Surrogate-model predictions

## Fm-3m lanthanum monotelluride (100)/Fm-3m sodium chloride (100) interface
estimated r2SCAN+rVV10 results
remark: this method failed a lab check: work of separation
work of separation per unit area: 0.24 J/m²

## Pa-3 copper disulfide (100)/Pm-3m potassium magnesium hydride (110) interface
estimated r2SCAN+rVV10 results
remark: this method failed a lab check: work of separation
work of separation per unit area: 0.7 J/m²

## Pm-3n Nb3Pt (110)/P6_3/mmc Mo2GaC (0001) interface
estimated r2SCAN+rVV10 results
work of separation per unit area: 4.98 J/m²

## P6/mmm yttrium disilicide (10-10)/P4_2/n Zr3Ge (100) interface
estimated r2SCAN+rVV10 results
work of separation per unit area: 3.49 J/m²

## Pmmn Ag3Sn (100)/P6_3/mmc nickel antimonide (10-10) interface
estimated r2SCAN+rVV10 results
work of separation per unit area: 1.31 J/m²

## Pm-3m LiTl (100)/I-42m Ag2BaGeS4 (100) interface
estimated r2SCAN+rVV10 results
remark: this method failed a lab check: work of separation
work of separation per unit area: 0.98 J/m²

## Cmcm Zr3AlN (010)/P6_3/mmc Pt2Si3 (0001) interface
estimated r2SCAN+rVV10 results
work of separation per unit area: 4.26 J/m²

## Fm-3m cobalt (100)/R-3m RbDyO2 (0001) interface
estimated r2SCAN+rVV10 results
remark: this method failed a lab check: work of separation
work of separation per unit area: 0.4 J/m²